Estimated by a model fitted to DFT

| Compound | Symmetry | Case | Method | Remark | Result |
|---|---|---|---|---|---|
| wurtzite GaN | - | Li_Ga-Ti_Ga pair | surrogate HSE06 | shallow levels aren't counted | transition level for +1/0 relative to the VBM 0.15 eV |
| beta-Si3N4 | - | nearest-neighbour pair of a vacant N site and a single Li interstitial | surrogate HSE06 | shallow levels aren't counted | thermodynamic +2/0 level above the valence band 1.82 eV |
| monoclinic ZrO2 | - | Ge_Zr substitutional defect adjacent to substitutional Fe on the Zr site | estimated HSE06 | shallow levels aren't counted | E(-1/-2) − E_VBM 3.29 eV |
| α-quartz SiO2 | P3221 | V_Si-N_i pair | surrogate HSE06 | shallow levels aren't counted | E(-3/-5) − E_VBM 7.35 eV |
| 4H-SiC | - | Br_C-F_C pair | ML-estimated HSE06 | shallow levels aren't counted | ε(+4/+3) above the valence band maximum 1.22 eV |
| ceria (CeO2) | - | first-neighbour pair formed by the Y_Ce substitutional defect and the C_O substitutional defect | estimated HSE06 | shallow levels aren't counted | transition level above valence band (-2/-3) 3.07 eV |
| rutile GeO2 | - | Fe on Ge's site next to Mg on Ge's site | ML-HSE06 | shallow levels aren't counted | transition level above valence band (-2/-3) 2.55 eV |
| silicon | - | Pd on Si's site next to interstitial O | estimated HSE06 | shallow levels aren't counted | ε(+1/0) referenced to the valence band edge 0.14 eV |
| cubic diamond (C) | - | substitutional Cl on the C sublattice paired with a Cu interstitial | surrogate HSE06 | shallow levels aren't counted | thermodynamic -1/-2 level above the valence band 4.88 eV |
| Hf0.5Zr0.5O2 in hafnia's polar orthorhombic form, with Hf and Zr in alternate (001) planes | - | Lu substituting for Zr immediately neighbouring Ca at a site normally held by Hf | estimated HSE06 | shallow levels aren't counted | position of the +1/0 level above the VBM 0.62 eV |
| tetragonal SrTiO3 | - | Na at a site normally held by Ti paired with the K interstitial at nearest-neighbour distance | ML-HSE06 | shallow levels aren't counted | transition level above valence band (0/-2) 1.05 eV |
| w-AlN | - | complex of Sr at a site normally held by Al and a vacant Al site at nearest-neighbour separation | ML-HSE06 | shallow levels aren't counted | +1/0 charge-state transition energy above the VBM 1.21 eV |